Formula	Symmetry	Method	Conduction-band effective mass [mₑ]
CoRb5Se4	Cmc21, orthorhombic	ML-r2SCAN+rVV10	16.8
C34H30O8	P-1, triclinic	ML-r2SCAN+U	7.5